# Approximate values from a learned model for known or invented materials

Compound, Space group, Method, Electron-phonon resistivity at 300 K [μΩ-cm]
Ac₄GaSe₂, R-3m, ML-r2SCAN, 83